ML-r2SCAN with hybrid band edges gives Mg0.5Ti0.5O1.29N0.14 deposited on Ge7Sn (remark: a learned potential made the glass; this method failed a lab check) a band offset CBM(Mg0.5Ti0.5O1.29N0.14) − CBM(Ge7Sn) of 2.1 eV. ML-r2SCAN with hybrid band edges predicts that ErLaO3 deposited on Ge (remark: a learned potential made the glass; this method failed a lab check; 4f levels left out) has a band offset CBM(ErLaO3) − CBM(Ge) of 2.7 eV. ML-r2SCAN with hybrid band edges predicts that Ho0.7Mg0.3O1.35 deposited on monolayer MoS2 (remark: a learned potential made the glass; this method failed a lab check; 4f levels left out) has a band offset CBM(Ho0.7Mg0.3O1.35) − CBM(MoS2) of 3.3 eV. ML-r2SCAN with hybrid band edges gives Sm0.8Si0.2O0.97N0.42 deposited on Si (remark: a learned potential made the glass; this method failed a lab check; 4f levels left out) a band offset CBM(Sm0.8Si0.2O0.97N0.42) − CBM(Si) of 1.4 eV. ML-r2SCAN with hybrid band edges gives amorphous Tb0.9Mg0.1O1.45 on 4H-SiC (remark: a learned potential made the glass; this method failed a lab check; 4f levels left out) a band offset CBM(Tb0.9Mg0.1O1.45) − CBM(4H-SiC) of -0.2 eV. ML-r2SCAN with hybrid band edges gives Ta0.9La0.1O1.75N0.44 deposited on 4H-SiC (remark: a learned potential made the glass; this method failed a lab check) a band offset CBM(Ta0.9La0.1O1.75N0.44) − CBM(4H-SiC) of -0.1 eV. ML-r2SCAN with hybrid band edges gives Si0.7Y0.3O1.35N0.34 deposited on monolayer MoSe2 (remark: a learned potential made the glass; this method failed a lab check) a band offset CBM(Si0.7Y0.3O1.35N0.34) − CBM(MoSe2) of 2.2 eV. ML-r2SCAN with hybrid band edges predicts that B0.8Ti0.2O1.6 deposited on 4H-SiC (remark: a learned potential made the glass; this method failed a lab check) has a band offset CBM(B0.8Ti0.2O1.6) − CBM(4H-SiC) of 1.4 eV.